Estimates for ideal, clean interfaces

As2S3(010) with a TlInTe2(110) overlayer was studied in ML-r2SCAN+rVV10, where its work of separation equals 0.28 J m-2.
Within ML-r2SCAN+rVV10, Fm-3m HgF2(100) on Cmce BaB2Se6(001) is found to have a work of separation of 0.62 J m-2.
Within ML-r2SCAN+rVV10, YCu5(0001) with a TaRu(101) overlayer is found to have a work of separation of 3.82 J m-2.
BaF2(111) with a Ti3Al(0001) overlayer was studied in ML-r2SCAN+rVV10 (remark: this method failed a lab check: work of separation), where its work of separation equals 0.94 J m-2.
the SiC(110) (zinc blende type)/Mo(110) interface was studied in ML-r2SCAN+rVV10 (remark: this method failed its lab check), where its work of separation equals 4.04 J m-2.
Within ML-r2SCAN+rVV10, LuPO4(110) with an YGe(001) overlayer (remark: this method failed a lab check: work of separation) is found to have a work of separation of 0.86 J m-2.
Within ML-r2SCAN+rVV10, Rb2Se(111) with a Sn(100) overlayer (remark: this method failed a lab check: work of separation) is found to have a work of separation of 0.25 J m-2.
FeAl6(001) with a hexagonal C(0001) overlayer was studied in ML-r2SCAN+rVV10, where its work of separation equals 0.37 J m-2.
PdSe2(001) with a FeNi3(110) overlayer was studied in ML-r2SCAN+rVV10 (remark: this method failed a lab check: work of separation), where its work of separation equals 1.86 J m-2.
Within ML-r2SCAN+rVV10, RuTe2(111) with a cubic C(111) overlayer is found to have a work of separation of 2.15 J m-2.
Within ML-r2SCAN+rVV10, Pnma SrRuO3(010) on Pnma HfSi(110) is found to have a work of separation of 3.38 J m-2.
HgF2(111) with a WC(10-10) overlayer was studied in ML-r2SCAN+rVV10 (remark: this method failed a lab check: work of separation), where its work of separation equals 1.28 J m-2.
Sn(110) with a Mg(10-11) overlayer was studied in ML-r2SCAN+rVV10, where its work of separation equals 1.43 J m-2.
W2B(211) with a MnGa(001) overlayer was studied in ML-r2SCAN+rVV10, where its work of separation equals 4.64 J m-2.
Within ML-r2SCAN+rVV10, CuBS2(110) with a Cu2ZnGeSe4(001) overlayer is found to have a work of separation of 0.39 J m-2.
MoP2(010) with a Ca(111) overlayer was studied in ML-r2SCAN+rVV10, where its work of separation equals 2.31 J m-2.